Compound  Space group  Functional  Remark  Result
Ca3S2(221) slab  P4/mbm, tetragonal  ML-r2SCAN  -  surface energy 0.62 J/m²
Al(001) on B-ended HfB2(0001) (aluminium diboride structure)  -  ML-r²SCAN+rVV10  this method failed a lab check  work of separation 3.62 J/m²